Task: estimate the ML-r²SCAN result for BaSr4Al9 (R-3m).
Answer: plasma frequency ω_p 2.96 eV

Task: estimate the ML-r²SCAN result for AlLiMgS₄Zn (P-1).
Answer: clamped-ion permittivity ε_∞ computed with the r2SCAN functional 4.21

Q: What does ML-r²SCAN+U give for Mo₆O₃₀ScSm₇ (R-3)?
A: The conduction-band effective mass is 6.5 m_e.

Task: estimate the ML-r²SCAN+rVV10 with HSE06 band edges result for P63/mmc V2AlC(0001) on C2/c Ba2ZnO3(001) (remark: this method failed a lab check).
Answer: barrier height Φ_Bn 0.95 eV